AlN (0001) contacted by OsB2 | ML-r2SCAN | interface energy per unit area 2.35 J m⁻²
monoclinic Ti3As4O15 (C2/m, no. 12) | ML-r2SCAN+rVV10 | lattice contribution to the thermal conductivity at 300 K (directional average, single isotope per element, r2SCAN + BTE) 2.95 W/(m K)
orthorhombic K2SbO2(AsO4) (Pnma, no. 62) | ML-r2SCAN | static εr 7.3
orthorhombic Ba6Ca2P3F25 (Pnma, no. 62) | ML-r2SCAN+rVV10 (remark: without LO-TO splitting) | highest-frequency Γ mode without LO–TO splitting 736 cm-1
monoclinic Ag2BeSnTeS3 (Cm, no. 8) | ML-r2SCAN+rVV10 (remark: without LO-TO splitting) | highest-frequency Γ mode without LO–TO splitting 518 cm-1
rhombohedral Ti3O2N2 (R-3m, no. 166), (10-10)-oriented surface | ML-PBEsol | E_surf 1.49 J m⁻²
Al host with H solute at T = 450 K | ML-r2SCAN | ΔG_seg (bulk → GB) -0.21 eV
I4/mmm Gd2BiO2 (101)/Pm-3m LuMg (100) stack | ML-r2SCAN+rVV10 (remark: this method failed a lab check) | work of separation (WoS) 2.03 J m⁻²
Nb3Au on amorphous ZrO2 with 7 O/nm² between them | ML-r2SCAN (remark: a learned potential made the glass) | unrelaxed interfacial separation energy per unit area 2.99 J m⁻²
amorphous SiO2/HfO2 interface modified by a layer of tungsten oxide | ML-r2SCAN (remark: a learned potential made the glass; this method failed a lab check; the HfO2 is largely crystalline) | gate threshold voltage shift -0.222 V
(HfO2)0.495(SrO)0.453(Ta2O5)0.053 glass | ML-r2SCAN+rVV10 (remark: a learned potential made the glass) | formation energy -3.51 eV atom⁻¹
Ag host with Li solute at T = 450 K | ML-r2SCAN | ΔG_seg (bulk → GB) -0.09 eV
Pm-3m YZn (110)/I-42d CaGeN2 (100) stack | ML-r2SCAN+rVV10 with HSE06 band edges (remark: this method failed a lab check) | n-type barrier height 1.90 eV
tetragonal Cu2MnSiSe4 (I-42m, no. 121), Sr_Mn, optimal growth conditions for forming the defect | ML-r2SCAN with HSE06 band edges (remark: further charges may be stable) | formation energy with the Fermi level at midgap 1.29 eV
tetragonal Ca2Rh5SnB2 (P4/mbm, no. 127) | ML-r2SCAN | estimated band-gap energy 0.00 eV
amorphous In58Ta24W18 oxide | ML-r2SCAN (remark: a learned potential made the glass) | εs 16.7
Pd (111) bonded to zinc blende-type SiC (110) | ML-r2SCAN+rVV10 (remark: this method failed a lab check) | interfacial cleavage energy 3.75 J m⁻²
hexagonal Mg5Au (P-62m, no. 189) | ML-r2SCAN | bulk elastic modulus 54 GPa
tetragonal LiNiCoSnSe4 (I-4, no. 82) | ML-r2SCAN+rVV10 | E_f -0.51 eV atom⁻¹
KTaO3/Ba0.5Ca0.5Sn0.75Ti0.25O3 interface, strained to BiAl0.25Sc0.75O3 (001) | an ML model of a dielectric-dependent hybrid+SOC (remark: this method failed a lab check) | CBM of the second layer relative to the first layer 1.04 eV
cubic Cu6TaNbSe8 (F-43m, no. 216), H_i | ML-r2SCAN with HSE06 band edges (remark: further charges may be stable) | (0/−) defect level above the top of the valence band 1.46 eV
tetragonal Sr2CoPdN (P4/mmm, no. 123) | ML-r2SCAN | intraband plasma frequency 1.89 eV
ZnO (000-1) contacted by VGe2 | ML-r2SCAN with HSE06 band edges (remark: this method failed a lab check) | n-type barrier height 0.12 eV
Ge49Te25S26 glass (at.%) | ML-r2SCAN (remark: a learned potential made the glass) | εs 24.7
GaAs0.6875P0.3125/InP interface, strained to InP (001) | ML-HSE06+SOC (remark: this method failed a lab check) | VBM of the first layer relative to the second layer 0.55 eV
Ga25Sb14Se61 glass (at.%) | ML-r2SCAN+D3 (remark: a learned potential made the glass) | estimated electronic gap not counting tail states 1.76 eV
LaGa(PO4)2 (P-3) | ML-HSE06 | estimated band-gap energy 6.89 eV
Si39N31H30 glass (2.280 g/cc) | ML-r2SCAN+rVV10 (remark: a learned potential made the glass) | Young's modulus 110 GPa
Sc4SbAs2P (P2/m) | ML-HSE06 | estimated band-gap energy 0.00 eV
Zn0.375Cd0.625Se/In0.5625Ga0.4375As0.8125P0.1875 on InP(001) | ML-HSE06+SOC (remark: this method failed a lab check) | VBM of the first layer relative to the second layer -0.74 eV
tetragonal ZrNbAg (P4/nmm, no. 129), (2 0 3)-oriented surface | ML-r2SCAN | E_vac − EF 3.85 eV
orthorhombic RbSc3O5 (Pnma, no. 62) | ML-r2SCAN and HSE06 | optical dielectric constant 3.53